Calculated results with some random noise added

Compound	Symmetry	Case	Theory	Remark	Result
polar orthorhombic HfO2	-	nearest-neighbor pair of a missing O atom and an Y atom occupying a Hf site	approximate HSE06	-	pair binding energy at total charge +1 0.96 eV
c-Si	-	one N atom in place of a host Si atom with the Ga-on-Si substitution as its nearest neighbour	approximate HSE06	-	binding energy (positive if they attract) (between neutral defects) 1.86 eV
4H-SiC	P63mc	P_C-C_i pair	approximate HSE06	-	fixed-charge binding energy (q = -1) 0.59 eV
wurtzite GaN	P63mc	single C atom replacing Ga with a single B atom replacing Ga as its nearest neighbour	approximate HSE06	-	binding energy (positive if they attract) (between neutral defects) 0.34 eV
α-Al2O3	-	Mg occupying one Al site immediately neighbouring Cl at a site normally held by O	approximate HSE06	-	Fermi-level-dependent binding energy at mid-gap 0.59 eV
monoclinic ZrO2	-	single Ga atom replacing Zr adjacent to a single La atom replacing Zr	approximate HSE06	the host may rearrange around Ga_Zr–La_Zr(+1); a lower state of Ga_Zr–La_Zr(+1) may be missing; the host may rearrange around Ga_Zr(+1)	pair binding energy at total charge +1 1.68 eV
wurtzite ZnO	-	nearest-neighbor pair of an O vacancy and a vacancy on the O site	approximate HSE06	-	binding energy in the neutral charge state -0.22 eV
alpha-quartz SiO2	P3221	Ga at a Si site paired with a Na_i interstitial	approximate HSE06	-	binding energy (Fermi level at mid-gap) 1.6 eV
cubic InP	F-43m	nearest-neighbour configuration of a vacancy on the P sublattice and the N-on-P substitution	approximate HSE06	-	neutral binding energy 0.54 eV
cubic Y2O3	Ia-3	nearest-neighbor pair of F on the O site and substitutional Ca on the Y sublattice	approximate HSE06	-	binding energy of the pair in charge state -2 -0.31 eV
β-Ga2O3	C2/m	nearest-neighbor pair of substitutional S on the O sublattice and substitutional Li on the Ga sublattice	approximate HSE06	-	complex binding energy, Li_Ga(-2) + S_O(0) → Li_Ga–S_O(-2) 0.31 eV
2H-AlN	-	substitutional boron on the aluminum sublattice next to yttrium in place of one aluminum atom	approximate HSE06	-	charge-conserving binding energy for B_Al(0) + Y_Al(0) + e⁻ → B_Al–Y_Al(-1) 0.86 eV
Hf0.5Zr0.5O2 in hafnia's polar orthorhombic form, with Hf and Zr in alternate (001) planes	-	vacancy left by a missing Zr atom and the F_O substitutional defect side by side	approximate HSE06	the host may rearrange around F_O–v_Zr(0); F_O–v_Zr can rearrange into a lower defect; the host may rearrange around v_Zr(-1); v_Zr can rearrange into a lower defect	binding energy of the complex formed via F_O(+1) + v_Zr(-1) → F_O–v_Zr(0) 1.19 eV
crystalline InGaZnO4, with Ga and Zn ordered in rows	-	complex of a Ga_Zn substitution and Sn in place of one In atom	approximate HSE06	-	pair binding energy at total charge +2 -0.44 eV
zinc-blende GaAs	-	B at a site normally held by Ga directly beside a single Ga vacancy	approximate HSE06	B_Ga–v_Ga can rearrange into a lower defect; v_Ga can rearrange into a lower defect	binding energy of the pair in charge state 0 0.45 eV
zircon, ZrSiO4	-	single Y atom replacing Zr as a nearest neighbour of N on the O sublattice	approximate HSE06	-	charge-neutral pair binding energy 1.87 eV